Estimates, from a fitted model

# ML-estimated forbidden gap [eV]; ML-estimated volume per atom [Å³]; ML-estimated Debye temperature [kelvins]
Gd0.784Sm0.196Eu0.01Tb0.01AlO3 6.75 10.65 594
Sr0.95Eu0.05AgP 1.10 23.3 263
Hf3O3N1.94S0.06 3.53 12.58 428
AsN 2.06 15.14 355
Li2GeS3 3.26 20.2 335
In0.53Ga0.47NO0.05 1.85 13.27 475
KBi5S8 1.03 26.2 190
Ag6CuC2O7 2.26 13.41 198
Cd3S2I2 2.61 28.9 153
In0.2Ga0.8Cu0.78Se2 1.47 22.7 244
Ba3Sb4S9 2.02 27.6 203
Na2InGaS4 3.15 23.8 241
CdS0.99Te0.01 2.38 25.1 215
H2InC3SNCl3 3.26 18.19 178
Li0.4Na0.6BiO3 2.50 13.31 324
AgPrTiO4 3.04 13.14 382
PbSCl 2.14 25.2 167
GaAs0.85Sb0.15 1.03 23.5 326
Tl2Hg3O4 2.02 18.70 130
K2.25Li12.75Ge4 1.10 20.4 322
PtSb1.6Si0.4 0.34 21.3 270
Cs2WO1.03Cl4.97 1.24 29.3 134
LiCe0.8La0.2P4O12 4.81 12.88 457
Cs2IrBr6 1.41 33.5 106
K0.15Rb0.85PrSe2 2.87 32.4 207
Be3AsH9 5.25 10.14 379
Ba2Fe4Bi3H3S9 0.91 21.0 211
Y2Mg3Si5O16 7.80 11.34 641
Cd2BClN2 2.70 15.86 266
RbZn2BiCl2O3 3.96 21.9 206
Ga2SSe4Zn2 2.63 22.8 257
VK2Cl3O11 3.48 15.58 249